Formula  Symmetry  System  Method  Remark  Result
hexagonal WRh3  #194  neutral rhodium monovacancy, Rh-rich limit  ML-DFT (r2SCAN)  -  change in net magnetisation 0.00 μ_B
hexagonal MgHfN2  #191  temperature: 300 K  ML-DFT (r2SCAN)  -  median phonon lifetime (heat-carrying modes) 23.3 ps
glassy Zr47Ba35W18  -  -  ML-DFT (r2SCAN)  a learned potential made the glass  mean coordination 11.2
monoclinic BaSi(PO4)2  #12  hydrogen interstitial defect, in the growth environment that most promotes this defect  ML-r2SCAN with HSE06 band edges  further charges may be stable  charge-state -1 formation energy (EF at the VB maximum) 6.92 eV
tetragonal YB4  #127  -  ML-DFT (r2SCAN)  -  ε2^inter(1.5 eV) 11.1
NaCa2AgBi2F12  P21/c  -  ML-DFT (r2SCAN)  -  polaron effective mass m*p (electron) 7.8 m_e
trigonal NiTaAsO6  #163  -  ML-r2SCAN+U  -  vibrational free energy at 298 K 51 meV/atom
hexagonal CaGa2CuRh2  #187  -  ML-DFT (r2SCAN)  -  resistivity × MFP, worst axis 23.1 ×10⁻¹⁶ Ω m²
orthorhombic Ca2NH  #62  -  ML-revTPSS  -  net spin moment 0.000 Bohr magnetons per atom
orthorhombic K3ScSi2O7  #62  -  ML-r2SCAN shifted to the HSE06 gap  -  optical birefringence (λ → ∞) 0.0078
tetragonal Lu2NbIr4Si3  #115  -  ML-DFT (r2SCAN)  -  spectral reflectance R(λ) at 650 nm 45.0 %
orthorhombic TiIn3P8O32  #63  -  ML-r2SCAN+rVV10  -  Debye temperature from the mean lattice vibrational frequency 904 K
FeNi6Ir  P4/mmm  -  ML-DFT (r2SCAN)  -  plasma frequency along the direction where it is highest 5.80 eV
tetragonal BiAl2S4  #126  -  ML-r2SCAN with spin–orbit coupling  -  r2SCAN-calculated gap including spin-orbit effects 2.28 eV
monoclinic Li4SrB2N4  #15  -  ML-r2SCAN shifted to the HSE06 gap  -  α_direct at λ = 589 nm 0.0 per μm
GaPSe3Te  P1  -  ML-r2SCAN+rVV10 and r2SCAN  -  unsigned hydrostatic piezo coefficient dh 2.19 pC/N